Crystal, Space group, System, Functional, Remark, Result
monoclinic Mg3Se2S, "Cc, #9", "Co-on-Mg substitution, in the growth that favours it most", ML-r²SCAN+rVV10 with HSE06 band edges, further charges may be stable, formation energy with Fermi level in mid gap 0.38 eV
chalcopyrite BeSnP2, -, Cu-on-Be substitution, "an ML model of the study of a defect (r²SCAN, against HSE06's band edges)", further charges may be stable, "defect's formation energy in mid-gap, under the growth that favours it 0.56 eV"
luzonite-type In0.25Ga0.75N, -, "In monovacancy, in the growth that favours it most", ML-r²SCAN with HSE06 band edges, further charges may be stable, formation energy with Fermi level in mid gap 6.13 eV
monoclinic AgInTeSe, "Cc, #9", "Mg-on-In substitution, in the growth that favours it most", ML-r²SCAN+rVV10 with HSE06 band edges, further charges may be stable, formation energy with Fermi level in mid gap 0.69 eV
cubic AuGaCr4S8, "F-43m, #216", "S monovacancy, in the growth that favours it most", ML-r²SCAN with HSE06 band edges, further charges may be stable, formation energy with Fermi level in mid gap 1.78 eV
monoclinic GaAl2Te3, "C2/m, #12", As-on-Te substitution, "an ML model of the study of a defect (r²SCAN+rVV10, against HSE06's band edges)", further charges may be stable, "defect's formation energy in mid-gap, under the growth that favours it 0.46 eV"
rhombohedral ZnTiO3, "R3c, #161", Al at an interstitial site, "an ML model of the study of a defect (r²SCAN, against HSE06's band edges, with one trapped carrier's self-interaction removed)", further charges may be stable, "defect's formation energy in mid-gap, under the growth that favours it -0.53 eV"
Ag2HfI2Cl4, P2/c, S on Cl's site, "an ML model of the study of a defect (r²SCAN+rVV10, against HSE06's band edges)", further charges may be stable, "defect's formation energy in mid-gap, under the growth that favours it 0.40 eV"
monoclinic Sr2V2O7, "C2/m, #12", "Mg-on-Sr substitution, in the growth that favours it most", ML-r²SCAN with HSE06 band edges, further charges may be stable, formation energy with Fermi level in mid gap 1.06 eV
tetragonal BaCaAg2Te2F2, "P4mm, #99", "Ba-on-Ca antisite defect, in the growth that favours it most", ML-r²SCAN with HSE06 band edges, further charges may be stable, formation energy with Fermi level in mid gap 0.06 eV
Ag2BeGeSe4, I-4, "Co on Ge's site, in the growth that favours it most", ML-r²SCAN with HSE06 band edges, further charges may be stable, formation energy with Fermi level in mid gap 0.99 eV
orthorhombic AgAlS2, "Pna21, #33", Sc-on-Al substitution, "an ML model of the study of a defect (r²SCAN+rVV10, against HSE06's band edges)", further charges may be stable, "defect's formation energy in mid-gap, under the growth that favours it 0.64 eV"
SrCa3Ti4O12, Pm, "Sr on Ca's site, in the growth that favours it most", ML-r²SCAN with HSE06 band edges, further charges may be stable, formation energy with Fermi level in mid gap -0.02 eV
BaWO4, I41/a, "Cl on O's site, in the growth that favours it most", ML-r²SCAN with HSE06 band edges, further charges may be stable, formation energy with Fermi level in mid gap 1.44 eV
orthorhombic ordered Ga2Te2.5Se2.5, "Pnnm, #58", As-on-Te substitution, "an ML model of the study of a defect (r²SCAN+rVV10, against HSE06's band edges, with one trapped carrier's self-interaction removed)", further charges may be stable, "defect's formation energy in mid-gap, under the growth that favours it 0.40 eV"
cubic CdS, "F-43m, #216", "Cl-on-S substitution, in the growth that favours it most", ML-r²SCAN with HSE06 band edges, further charges may be stable, formation energy with Fermi level in mid gap -0.32 eV
orthorhombic Sr2GeSe4, "Ama2, #40", "S-on-Ge substitution, in the growth that favours it most", ML-r²SCAN+rVV10 with HSE06 band edges, further charges may be stable, formation energy with Fermi level in mid gap 2.31 eV
hexagonal Ba3SbN, "P63/mmc, #194", "K-on-Ba substitution, in the growth that favours it most", ML-r²SCAN+rVV10 with HSE06 band edges, further charges may be stable, formation energy with Fermi level in mid gap 0.38 eV
trigonal KLaCd2Te4, "P-3m1, #164", "interstitial Cd, in the growth that favours it most", ML-r²SCAN+rVV10 with HSE06 band edges, further charges may be stable, formation energy with Fermi level in mid gap 1.10 eV
cubic CdSe, "F-43m, #216", "interstitial Se, in the growth that favours it most", ML-r²SCAN+rVV10 with HSE06 band edges, further charges may be stable, formation energy with Fermi level in mid gap 1.53 eV
dolomite-type MgSn(BO3)2, -, "Ca-on-Mg substitution, in the growth that favours it most", ML-r²SCAN with HSE06 band edges, further charges may be stable, formation energy with Fermi level in mid gap 0.75 eV
orthorhombic ZrTaN3, "Pnma, #62", Nb-on-Zr substitution, "an ML model of the study of a defect (r²SCAN, against HSE06's band edges)", further charges may be stable, "defect's formation energy in mid-gap, under the growth that favours it 0.22 eV"
CdZnS2, P-4m2, "Pt on Cd's site, in the growth that favours it most", ML-r²SCAN with HSE06 band edges, further charges may be stable, formation energy with Fermi level in mid gap 1.81 eV
tetragonal CuFe3As2Te2, "P-4m2, #115", "Mn-on-Fe substitution, in the growth that favours it most", ML-r²SCAN+rVV10 with HSE06 band edges, further charges may be stable, formation energy with Fermi level in mid gap 0.38 eV
monoclinic As4S4, "P21/c, #14", Se at an interstitial site, "an ML model of the study of a defect (r²SCAN+rVV10, against HSE06's band edges)", further charges may be stable, "defect's formation energy in mid-gap, under the growth that favours it 0.98 eV"
MgBe2S3, Cc, Yb on Mg's site, "an ML model of the study of a defect (r²SCAN, against HSE06's band edges)", further charges may be stable, "defect's formation energy in mid-gap, under the growth that favours it 1.03 eV"
monoclinic La2MgPdO6, "P21/c, #14", N-on-O substitution, "an ML model of the study of a defect (r²SCAN, against HSE06's band edges)", further charges may be stable, "defect's formation energy in mid-gap, under the growth that favours it 4.53 eV"
triclinic WO3, "P-1, #2", "H at an interstitial site, in the growth that favours it most", ML-r²SCAN with HSE06 band edges, further charges may be stable, formation energy with Fermi level in mid gap -0.96 eV
tetragonal Li2CdSnS4, "I-42m, #121", "Na-on-Cd substitution, in the growth that favours it most", ML-r²SCAN with HSE06 band edges, further charges may be stable, formation energy with Fermi level in mid gap 0.76 eV
delta-SrSiO3, -, "N-on-Si substitution, in the growth that favours it most", ML-r²SCAN with HSE06 band edges, further charges may be stable, formation energy with Fermi level in mid gap 5.26 eV
RbCaVS4, P21/m, "Li on Ca's site, in the growth that favours it most", ML-r²SCAN+rVV10 with HSE06 band edges, further charges may be stable, formation energy with Fermi level in mid gap 0.67 eV
monoclinic SbNbO4, "C2/m, #12", H at an interstitial site, "an ML model of the study of a defect (r²SCAN, against HSE06's band edges)", further charges may be stable, "defect's formation energy in mid-gap, under the growth that favours it 0.39 eV"